Cu2Ir4SnSr (C2, no. 5)
functional: ML-r2SCAN
interband ε2 (1.25 eV): 33.6

HfNi2Ga2 (Pmmn)
functional: ML-r2SCAN
interband ε2 (1.25 eV): 24.5